Estimates for ideal, clean interfaces

| formula | functional | remark | work of separation [J/m²] |
|---|---|---|---|
| CoAl(110) on 4H-structured SiC(112̄0) | ML-estimated r2SCAN+rVV10 | this method failed its lab check | 3.1 |